# Approximate values from a learned model for possibly hypothetical materials (not first-principles results)

Calculations on Al3Sc(111) in contact with LaOBr(001) with ML-r2SCAN+rVV10 with HSE06 band edges yield a ΦBn of 1.47 eV.
With ML-r2SCAN+rVV10 with HSE06 band edges, we obtain for Ni(001) in contact with LaAlO3(10−14) a ΦBn of 1.62 eV.
With ML-r2SCAN+rVV10 with HSE06 band edges, we obtain for TiAl(101) in contact with Nb2O5(110) a ΦBn of 0.30 eV.
Calculations on Cu(001) on BaF2(111) (fluorite structure) with ML-r2SCAN+rVV10 with HSE06 band edges yield a ΦBn of 3.29 eV.
With ML-r2SCAN+rVV10 with HSE06 band edges, we obtain for Al3Sc(111) in contact with Sr-ended SrHfO3(010) a ΦBn of 1.60 eV.
Calculations on Co(0001) in contact with CaCO3(10−14) with ML-r2SCAN+rVV10 with HSE06 band edges yield a ΦBn of 3.64 eV.
Calculations on Pd(111) in contact with Al-ended LiAlO2(101) with ML-r2SCAN+rVV10 with HSE06 band edges yield a ΦBn of 3.74 eV.
With ML-r2SCAN+rVV10 with HSE06 band edges, we obtain for TiN(001) on Na2O(110) (antifluorite structure) a ΦBn of -0.01 eV.
Calculations on TiN(001) in contact with CaO(110) with ML-r2SCAN+rVV10 with HSE06 band edges yield a ΦBn of 1.40 eV.
Calculations on Al(111) in contact with YVO4(100) with ML-r2SCAN+rVV10 with HSE06 band edges yield a ΦBn of 0.24 eV.
Calculations on Os(0001) in contact with AlF3(11−20) with ML-r2SCAN+rVV10 with HSE06 band edges yield a ΦBn of 2.42 eV.
Calculations on Ir(001) on NaCl(110) (rock salt structure) with ML-r2SCAN+rVV10 with HSE06 band edges yield a ΦBn of 2.85 eV.